amorphous Sb24As5S53Se18 / ML-r2SCAN+rVV10 (remark: a learned potential made the glass) / mass density ρ$_{m}$ 3.86 g/cm3
amorphous Cu64Hf21P15 / ML-r²SCAN (remark: a learned potential made the glass) / mass density ρ$_{m}$ 9.92 g/cm3